Formula, Theory, Remark, n-type barrier height [eV]
CoAl on GaN(0001), ML-r2SCAN with HSE06 band edges, this method failed a lab check, 0.78